Neural-network predictions for possibly hypothetical materials.

We ran ML-DFT (r2SCAN) on BaVBF₁₀ (space group Pnma, no. 62) and found that its electron effective mass is 27.3 electron masses.
We ran ML-DFT (r2SCAN) on the (10-17) surface of Cd4Sn3 (space group R-3m) and found that its surface energy is 0.40 J/m².
When iodine at the selenium position in ZnCaSe₂ (space group R3m, no. 160) is calculated with ML-r²SCAN+rVV10 with HSE06 band edges (remark: further charges may be stable), the transition level above valence band (0/-1) is 2.50 eV.
When a gallium antimonide/In₀.₆₈₇₅Al₀.₃₁₂₅As₀.₂₅Sb₀.₇₅ heterostructure, strained to GaSb (001) is calculated with ML-HSE06 with spin–orbit coupling (remark: this method failed a lab check), the electron barrier from the first layer into the second is -0.10 eV.